Surrogate-model predictions for possibly hypothetical materials (not simulated directly)

| Crystal | Space group | Case | Functional | Ionization potential [eV] |
|---|---|---|---|---|
| CuAl3P2S2 | P-4m2 | (100) surface | ML-r2SCAN+rVV10 | 5.4 |
| tetragonal GaIn3AlAs3N8(110) surface | I-42m | - | ML-r²SCAN | 5.0 |